Surrogate-model predictions

| compound | theory | remark | result |
|---|---|---|---|
| film of Pmc21 AlInN2(110) [wurtzite (10-10)] on P42/mnm SnO2(110) | ML-predicted r2SCAN+rVV10 | - | ideal work of separation (W_sep) 1.43 J/m² |
| Pm-3n Nb3Pt(110) on Cmcm FeAl6(100) | ML-predicted r2SCAN+rVV10 | - | ideal work of separation (W_sep) 4.3 J/m² |
| film of P-43m Cu3TaSe4(100) on Pm-3m LaAlO3(100) | ML-predicted r2SCAN+rVV10 | - | ideal work of separation (W_sep) 1.13 J/m² |
| film of Pm-3m TbMg(100) on I4/mmm Ba2PbO4(001) | ML-predicted r2SCAN+rVV10 | this method failed a lab check: work of separation | ideal work of separation (W_sep) 3.81 J/m² |
| film of P4/nmm InBi(102) on Pm-3m RuAl(100) | ML-predicted r2SCAN+rVV10 | - | ideal work of separation (W_sep) 3.39 J/m² |
| P6/mmm LaGa2(10-12) on P63/mmc Mg(10-10) | ML-predicted r2SCAN+rVV10 | - | ideal work of separation (W_sep) 1.54 J/m² |
| CuAu(101)/NbB(010) | ML-predicted r2SCAN+rVV10 | this method has passed no lab check, and failed one on pairs that react | separation work 3.51 J/m² |
| film of P-3m1 Sb2Te(0001) on Pm-3m LuMg(110) | ML-predicted r2SCAN+rVV10 | - | ideal work of separation (W_sep) 1.52 J/m² |
| film of P63/mmc InSe(0001) on I4/mcm BaTe2(112) | ML-predicted r2SCAN+rVV10 | - | ideal work of separation (W_sep) 0.31 J/m² |
| film of P4/nmm HfSiS(001) on Fm-3m LiCl(100) | ML-predicted r2SCAN+rVV10 | this method failed a lab check: work of separation | ideal work of separation (W_sep) 0.62 J/m² |
| Pm-3m BaMoO3(100) on I-42d AgInTe2(001) | ML-predicted r2SCAN+rVV10 | this method failed a lab check: work of separation | ideal work of separation (W_sep) 0.91 J/m² |
| Cmcm YGe3(010) on Fm-3m Pt(111) | ML-predicted r2SCAN+rVV10 | - | ideal work of separation (W_sep) 4 J/m² |
| Cmcm ScSi(111) on P-6m2 GaSe(0001) | ML-predicted r2SCAN+rVV10 | this method failed a lab check: work of separation | ideal work of separation (W_sep) 0.47 J/m² |
| film of P63/mmc Ta2AlC(0001) on I-42d CuInS2(103) | ML-predicted r2SCAN+rVV10 | this method failed a lab check: work of separation | ideal work of separation (W_sep) 3.22 J/m² |
| film of Pm-3m TiIr3(100) on Cmcm YSi(001) | ML-predicted r2SCAN+rVV10 | - | ideal work of separation (W_sep) 3.99 J/m² |
| Im-3m Ta(100) on R-3m CaCN2(11-20) | ML-predicted r2SCAN+rVV10 | this method failed a lab check: work of separation | ideal work of separation (W_sep) 1.51 J/m² |